{"compound": "Cd2Ge2As3P", "space_group": "C2", "system": "Sn on As's site", "method": "ML-r²SCAN+rVV10 with HSE06 band edges", "remark": "further charges may be stable", "charge-state transition level (0/−1) referenced to the VBM [eV]": 0.3}
{"compound": "ZnAlAsSe", "space_group": "R3m", "system": "C on As's site", "method": "ML-r²SCAN with HSE06 band edges", "remark": "further charges may be stable", "charge-state transition level (0/−1) referenced to the VBM [eV]": 0.1}
{"compound": "Al11O15P", "space_group": "P1", "system": "interstitial O", "method": "ML-r²SCAN with HSE06 band edges", "remark": "further charges may be stable", "charge-state transition level (0/−1) referenced to the VBM [eV]": 2.3}
{"compound": "Rb3Y3Se4S2", "space_group": "Cmcm, #63", "system": "S-site vacancy", "method": "ML-HSE", "remark": "further charges may be stable", "charge-state transition level (0/−1) referenced to the VBM [eV]": 2.9}
{"compound": "MgCd4Te5", "space_group": "R3m, #160", "system": "N atom occupying a Te lattice site", "method": "ML-r²SCAN+rVV10 with HSE06 band edges", "remark": "further charges may be stable", "charge-state transition level (0/−1) referenced to the VBM [eV]": 0.1}
{"compound": "K2LiAlH6", "space_group": "R-3m", "system": "Ta on Li's site", "method": "ML-DD-RSH-CAM", "remark": "further charges may be stable", "charge-state transition level (0/−1) referenced to the VBM [eV]": 4.7}
{"compound": "Y5DyN6", "space_group": "C2/m", "system": "Zr on Y's site", "method": "ML-HSE", "remark": "further charges may be stable; 4f levels left out", "charge-state transition level (0/−1) referenced to the VBM [eV]": 1.5}
{"compound": "CaAgSbTe3", "space_group": "P21/m, #11", "system": "Sc atom occupying a Ca lattice site", "method": "ML-HSE", "remark": "further charges may be stable", "charge-state transition level (0/−1) referenced to the VBM [eV]": 1.2}